Machine-learning estimates, not calculations

Formula, Method, Remark, Work of separation W_sep [J/m²]
δ-Ni2Si(100) on top of cubic Mo3Si(110), estimated r2SCAN+rVV10, -, 4.81
orthorhombic SiS2(010) on top of rock-salt TbN(100), estimated r2SCAN+rVV10, -, 0.34
L12 NbRh3(110) on top of hexagonal Cd(10-11), estimated r2SCAN+rVV10, -, 3.34
bcc Li(110) on top of orthorhombic SrSn(010), estimated r2SCAN+rVV10, -, 0.73
orthorhombic LaRh(010) on top of orthorhombic Cu3Ge(100), estimated r2SCAN+rVV10, -, 1.94
cubic RuS2(100) on top of spinel MgIn2S4(100), estimated r2SCAN+rVV10, -, 0.62
P63/mmc Ti(0001) on I4/mmm KrF2(101), estimated r2SCAN+rVV10, this method failed a lab check: work of separation, 10.24
L10 NbIr(101) on top of hexagonal WSe2(0001), estimated r2SCAN+rVV10, this method failed a lab check: work of separation, 1.21